These calculated values have been blurred a little, so none is exact

Q: What does approximate HSE06 give for a nearest-neighbor pair of a vacancy on the Hf site and Si substituting for Hf in HfO2 (Pca21) (remark: the host may rearrange around Si_Hf–v_Hf(-2); Si_Hf–v_Hf(-4) may not be converged)?
A: The transition level below conduction band (-2/-4) is 4.25 eV.

Q: What does approximate HSE06 give for C on O's site next to Ca on Al's site in α-Al2O3 (remark: the host may rearrange around C_O–Ca_Al(+2))?
A: The ε(+2/+1) − E_V is 2.2 eV.

Q: What does approximate HSE06 give for an Al_Si substitution next to zinc at a silicon site in diamond cubic Si (Fd-3m)?
A: The binding energy (Fermi level at the conduction band's bottom) is -0.84 eV.

Task: estimate the approximate HSE06 result for Cl at a site normally held by C adjacent to a vacant Si site in 4H-SiC (P63mc) (remark: v_Si can rearrange into a lower defect).
Answer: complex binding energy with E_F at the valence band's top 3.32 eV

Task: estimate the approximate HSE06 result for Si on Ga's site next to Sn on Ga's site in wurtzite GaN.
Answer: binding energy (Fermi level at the valence band's top) -0.42 eV

Q: What does approximate HSE06 give for B on the Ga sublattice in the first coordination shell of the Mg-on-Ga substitution in ZB GaAs?
A: The energy lowering upon pairing, B_Ga(0) + Mg_Ga(-1) → B_Ga–Mg_Ga(-1) is 0.04 eV.

Q: What does approximate HSE06 give for the nearest-neighbour pair of Mg substituting for C and O occupying one C site in diamond (C)?
A: The -1/-2 thermodynamic level (from VBM) is 4.26 eV.